A (10-17)-oriented surface of Sc<sub>2</sub>RuNi<sub>3</sub> in R-3m was studied in ML-r2SCAN meta-GGA, where its work function equals 3.7 eV.

Within ML-r2SCAN meta-GGA, a (001)-oriented surface of SrBi(BF<sub>4</sub>)F<sub>6</sub> in P2<sub>1</sub> (from the bulk band edges) is found to have an ionization energy of 10.8 eV.